| compound | symmetry | theory | result |
|---|---|---|---|
| AcLa2NdSc2P6 | P-3m1 | ML-DFT-r2SCAN | imaginary part of the interband dielectric function at 2 eV 10 |
| ScHfAu4 | Cmmm | ML-DFT-r2SCAN | imaginary part of the interband dielectric function at 1 eV 13 |
| TiB | Pnma | ML-DFT-r2SCAN | speed of sound (transverse waves) 6.5 km s⁻¹ |
| Y3AgCoIn3 | P-6 | ML-DFT-r2SCAN | imaginary part of the interband dielectric function at 0.5 eV 50 |